Task: estimate the ML-r2SCAN+rVV10 result for trigonal Ga2S3 (P-3c1).
Answer: hole mass 1.45 m_e

Task: estimate the ML-r2SCAN result for trigonal Ta18Nb6InCu3Te32 (P3m1).
Answer: plasma frequency 1.14 eV